These calculated values have been blurred a little, so none is exact

Compound, Space group, Case, Method, Remark, Result
monoclinic HfO2, P21/c, Ca on Hf's site next to Ca on Hf's site, approximate HSE, the host may rearrange around Ca_Hf–Ca_Hf(0); the host may rearrange around Ca_Hf(0), "binding energy E_b (Ca_Hf^0 + Ca_Hf^0 ⇌ (Ca_Hf-Ca_Hf)^0, positive = bound) 0.41 eV"
alpha-quartz SiO2, -, Ga atom occupying a Si lattice site adjacent to a C atom occupying a Si lattice site (GaSi–CSi), approximate HSE, -, "binding energy E_b (neutral defects, positive = bound) 0.94 eV"
ZB InP, -, In vacancy adjacent to a Sn atom occupying an In lattice site (VIn–SnIn), approximate HSE, Sn_In–v_In can rearrange into a lower defect; v_In can rearrange into a lower defect, "binding energy E_b (Sn_In^1+ + V_In^3- ⇌ (Sn_In-V_In)^2-, positive = bound) 1.07 eV"
monoclinic ZrO2, -, O vacancy adjacent to a Sc atom occupying a Zr lattice site (VO–ScZr), approximate HSE, -, "binding energy E_b (Sc_Zr^1- + V_O^2+ ⇌ (Sc_Zr-V_O)^1+, positive = bound) 0.57 eV"